Estimates, from a fitted model

# ML-estimated longitudinal sound velocity [km/sec]; ML-estimated Debye temperature [K]
Ag2S0.8Se0.2 | 3.18 155
AgB (Pnma) | 4.96 348
Cs5Nd3Si10P18 | 4.49 287
GeS3 | 3.30 217
Ti2NiC | 7.2 528
K5HfAs3 | 3.17 183
Ho3CdFe3O10 | 6.2 442
Sr2BCu2YbO7 | 5.7 393
BaMn0.46Fe1.54As2 | 4.30 279
K6BiS8 | 3.36 204
SrFe2AsP | 4.95 328
Ge0.96Bi0.04Te | 3.25 211
Cs2Zn2O3 | 3.77 233
Li0.5Ni0.02Co0.98H2 | 6.1 543
FeS3Pt | 4.21 279
In0.99Ga0.01As0.98P0.02 | 4.18 245